# Values estimated by a neural network for materials that may not exist

[ML-r2SCAN+rVV10] Hf2ZrTiBi2 (space group Pmm2): B0 = 112 GPa
[ML-r2SCAN] (001) YCrO3 surface (space group Pnma, no. 62): surface energy = 1.8 J/m²
[ML-r2SCAN] (01-11) Sn2TaO6 surface (space group P-3, no. 147), from the bulk band edges: ionization energy = 6.2 eV
[ML-HSE06] M-type HoTaO4, Zr at the Ho position (remark: further charges may be stable; 4f levels left out): E(0/-1) - E_VBM = 5.4 eV
[ML-r2SCAN+rVV10] K2Ag2ZrTe4 (space group C222, no. 21), neutral missing Ag atom, Ag-rich growth conditions: defect formation energy = 1.0 eV
[ML-r2SCAN] amorphous Sc0.66Zr0.34Ox (remark: a learned potential made the glass): dielectric constant κ (static) = 22
[ML-HSE06] BaSnO3 (space group Pm-3m), Pt on Sn's site (remark: further charges may be stable): E(0/-1) - E_VBM = 2.8 eV
[ML-r2SCAN] amorphous Si88Sr12 oxynitride with 40% N (remark: a learned potential made the glass): predicted band gap Eg including band-tail states = 3.4 eV
[ML-r2SCAN] Nd2Zn5Ge3 (space group Amm2, no. 38): B0 = 84 GPa
[ML-r2SCAN+rVV10] C8H15N3S (space group P-1, no. 2): formation energy from the elements = -0.1 eV per atom
[ML-r2SCAN+rVV10] V3S4 (space group P-3m1, no. 164): intraband plasma frequency = 1.0 eV
[an ML model of a dielectric-dependent hybrid+SOC] NaSbO3–KTaxNb1−xO3 (x = 0.5) heterointerface on a (001) GdScO3 substrate (remark: this method failed a lab check): CBM of KTa0.5Nb0.5O3 relative to NaSbO3 = 0.8 eV
[ML-HSE06] (0001) CrSi2 surface (space group P6_222, no. 180), from the bulk band edges: ionization energy = 4.1 eV
[ML-r2SCAN] (31-1) ThVO4F surface (space group C2/m, no. 12), from the bulk band edges: ionization energy = 8.1 eV
[ML-r2SCAN] MgSiN2 (space group Pnma): formation energy from the elements = -1.3 eV per atom
[ML-r2SCAN with HSE06 band edges] Ti3SiC2 on a GaN(10-10) substrate (remark: this method failed a lab check): Schottky barrier height for electrons = 0.7 eV
[ML-r2SCAN] Sc10ZnCu8Ni3 (space group P-1, no. 2), Zn–Ni exchange defect, charge: 0: swap energy ΔE_swap for two nearby atoms = 0.1 eV
[ML-r2SCAN+rVV10 with HSE06 band edges] Au(111) coating on B-type pentoxide-structured Ta2O5(110): Schottky barrier height for electrons = 2.7 eV
[ML-r2SCAN] (001) Ca3Pd15Bi2 surface (space group P4/mmm, no. 123): work function φ = 4.2 eV
[ML-HSE06] SrNi6Si (space group R-3m): predicted E_gap = 0.0 eV
[ML-r2SCAN+rVV10] (100) MgAl2Se4 surface (space group I-4, no. 82): ionization energy = 6.2 eV
[ML-r2SCAN with HSE06 band edges] Ti3SiC2 on GaN(000-1) (remark: this method failed a lab check): Schottky barrier height for electrons = 0.3 eV
[ML-r2SCAN] Hf3TiMn4O12 (space group Pm): B0 = 179 GPa
[ML-r2SCAN+D4] Ag8SiSe6 (space group Pmn21): rigidity modulus = 13 GPa
[ML-r2SCAN with HSE06 band edges] LaS on a Si(111) substrate (remark: this method failed a lab check): Schottky barrier height for electrons = 0.6 eV
[ML-HSE06] SbI3 (space group R-3, no. 148), C at the Sb position (remark: further charges may be stable): E(0/-1) - E_VBM = 0.8 eV
[ML-r2SCAN with HSE06 band edges] LaIr2 on a Ge(111) substrate (remark: this method failed a lab check): Schottky barrier height for electrons = 0.5 eV
[an ML model of a dielectric-dependent hybrid+SOC] CaxPb1−xHfO3 (x = 0.5)–SrSnO3 heterointerface on a (001) Ca0.5Pb0.5HfO3 substrate (remark: this method failed a lab check): VBM of Ca0.5Pb0.5HfO3 relative to SrSnO3 = 1.7 eV
[ML-r2SCAN] Na5Tl2 (space group R-3m, no. 166), Na–Tl exchange defect, charge: 0: swap energy ΔE_swap for two nearby atoms = 0.3 eV
[ML-HSE06] Na2PdF5 (space group C2/c, no. 15): predicted E_gap = 3.1 eV
[ML-r2SCAN+rVV10] Zn2PBr (space group I-42d): conduction-band effective mass = 0.21 m₀
[ML-r2SCAN] YNiIn (space group P-62m, no. 189): B0 = 94 GPa